# Values estimated by a neural network for possibly hypothetical materials (not first-principles results)

We ran ML-r2SCAN on SbO2(OH) (No. 2) and found that its ΔEf is -1.30 eV per atom. We ran ML-r2SCAN on Na2Tl3In3Ga2S10 (P2/m) and found that its ΔEf is -0.85 eV per atom. We ran ML-r2SCAN+rVV10 on In2NiPtSe6O (No. 160) and found that its ΔEf is -0.54 eV per atom. We ran ML-r2SCAN on Co6Mg5Bi (No. 174) and found that its ΔEf is 0.12 eV per atom. When CrRh4 (No. 87) is calculated with ML-r2SCAN, the ΔEf is -0.09 eV per atom. When CdSn3N2 (R3m) is calculated with ML-r2SCAN+rVV10, the ΔEf is 0.11 eV per atom. When YbSc2ZrS6 (No. 12) is calculated with ML-r2SCAN+rVV10, the ΔEf is -2.13 eV per atom. We ran ML-r2SCAN on Sc16MnC7S2 (C2/m) and found that its ΔEf is -0.75 eV per atom.